Surrogate-model predictions for materials that may not exist:

Formula & Space group & Theory & Root-mean-square Fermi velocity [×10⁵ m/s] \\
\hline
Ga3La2Pd3Rh3 & Pmn21, #31 & ML-DFT-r2SCAN & 3.96 \\
La3P2 & P-3m1, #164 & ML-r²SCAN+rVV10 & 3.37 \\